Machine-learning estimates, not calculations

3C-SiC [F-43m], S_Si substitution paired with a Co interstitial | ML-HSE06 | complex binding energy for total charge +1: 0.91 eV
CaF2 [Fm-3m], nearest-neighbour pair of Mg at a site normally held by Ca and S on the F sublattice | estimated HSE06 | complex binding energy for total charge +1: 0.84 eV
α-Al2O3, complex of B at an Al site and a K_i interstitial | estimated HSE06 (remark: shallow levels aren't counted) | ε(+1/-1) referenced to the valence band edge: 6.54 eV
ZrO2, Te(i) [+6], monoclinic | estimated HSE06 | rate-limiting migration barrier: 2.7 eV